Approximate values from a learned model for real and hypothetical materials (not simulated directly).

Co in dilute solid solution in fcc platinum was studied in ML-DFT (r2SCAN), where its solution energy E_sol (elemental solute reference) equals -0.65 eV.
Within ML-DFT (r2SCAN), Ir in dilute solid solution in yttrium (No. 191) is found to have a solution energy E_sol (elemental solute reference) of -1.12 eV.
Within ML-DFT (r2SCAN), Sb in dilute solid solution in manganese (No. 217) is found to have a solution energy E_sol (elemental solute reference) of -0.29 eV.
Within ML-r²SCAN+rVV10, Mn in dilute solid solution in black arsenic is found to have a solution energy E_sol (elemental solute reference) of 0.40 eV.
Si in dilute solid solution in phosphorus (No. 64) was studied in ML-r²SCAN+rVV10, where its solution energy E_sol (elemental solute reference) equals 0.72 eV.
Sn in dilute solid solution in tungsten (No. 229) was studied in ML-DFT (r2SCAN), where its solution energy E_sol (elemental solute reference) equals 1.84 eV.
A dilute Cu solute in Si (Im-3m) was studied in ML-DFT (r2SCAN), where its solution energy E_sol (elemental solute reference) equals 0.78 eV.
Within ML-DFT (r2SCAN), Ti in dilute solid solution in bcc molybdenum is found to have a solution energy E_sol (elemental solute reference) of -0.98 eV.
Within ML-DFT (r2SCAN), Ta in dilute solid solution in body-centered tetragonal indium is found to have a solution energy E_sol (elemental solute reference) of 1.89 eV.
Cu in dilute solid solution in tantalum (No. 229) was studied in ML-DFT (r2SCAN), where its solution energy E_sol (elemental solute reference) equals 0.69 eV.